Estimates, from a fitted model

# ML-estimated in-plane lattice constant [angstroms]; ML-estimated volume modulus [GPa]; ML-estimated Debye temperature [K]; ML-estimated volume per atom [Å³]; ML-estimated microhardness [GPa]
CuGa0.14In0.86Te2 [I-42d]: 6.22 43.4 200 29.2 1.90
PbNi0.0141Zn0.2688Nb0.567Ti0.15O3 [P4mm]: 4.14 90 300 13.51 4.57
Rh2O [I4/mcm]: 3.91 225 340 12.02 5.3
H6Ge2S [P43212]: 6.6 7.8 220 14.69 1.38
CrGaPt2 [Fm-3m]: 5.71 202 210 14.47 3.49
Zr4Os2N0.96Ti0.04 [Fd-3m]: 12.8 212 290 17.05 9.8
Pr8Ni18N11 [P-6m2]: 4.83 155 350 13.21 7.3
In3Ni [P42/mnm]: 7.7 77 250 20.6 3.27
AlSiNi2 [Fm-3m]: 5.79 176 420 11.39 4.84
Bi4Ge0.5Si2.5O12 [I-43d]: 10.9 70 360 14.36 7.1
ErAl6Si6 [P6/mmm]: 5.30 85 460 18.57 5.2
Nb2.9Ge1.1 [Pm-3n]: 5.21 172 310 17.15 8.4
ErNi4Co [P6/mmm]: 4.63 157 370 13.43 4.60
TaCrC [P4/nmm]: 3.11 277 510 11.43 12.8
Rb2SnF6 [P-3m1]: 5.85 24.0 220 16.84 1.03
CoMn [P63/mmc]: 2.76 161 470 11.78 4.31
CuTi1.9Mn0.1S4 [Fd-3m]: 10.6 99 350 17.98 3.59
V2RuO [Fm-3m]: 4.60 239 480 11.54 9.5
NdRhSi3 [I4mm]: 4.19 120 390 17.32 5.7
Ba0.22Mg0.78Se [Fm-3m]: 6.5 46.9 270 25.3 2.05
Cs4V6W3O24 [R-3c]: 10.4 46.4 270 16.78 4.51
LaZnBiF [P4/nmm]: 4.32 56 200 22.9 2.60
SiTi4 [P63/mmc]: 5.59 122 470 16.25 9.3
KSb0.75Sn0.25 [I41/acd]: 10.8 16.2 160 38.0 1.13